tetragonal Be₃HgTe₄ (space group #121)
functional: ML-r2SCAN+rVV10
predicted band gap: 1.77 eV

Fe4As3P (space group Pm)
functional: ML-r2SCAN meta-GGA
plasma frequency: 1.52 eV

Ca4PuBi5O15 (space group C2/m)
functional: ML-HSE06 hybrid DFT
predicted band gap: 2.29 eV

Zr-ended CaZrO₃ (010) covered by Zn (0001)
functional: ML-r2SCAN+rVV10 with HSE06 band edges
electron barrier: 2.07 eV

orthorhombic Ta₄Ti₄ZnCu₅O₂₄ (space group #16)
functional: ML-r2SCAN+U, with HSE06's ε∞
static dielectric constant: 71

monoclinic TiCu₂Te₃ (space group #12), interchange of one Cu atom and one Ti atom, charge: 0
functional: ML-r2SCAN+rVV10
energy to exchange two nearby atoms: 1.60 eV

orthorhombic AlPdCa(010) (space group #57)
functional: an ML model of the study of adsorption in HSE06 (starting from r2SCAN's structures)
adsorption energy of OH by HSE06: -1.96 eV

triclinic Nb₄Mg₅O₁₅ (space group #1), interchange of one Mg atom and one O atom, charge: 0
functional: ML-r2SCAN meta-GGA
energy to exchange two nearby atoms: 6.29 eV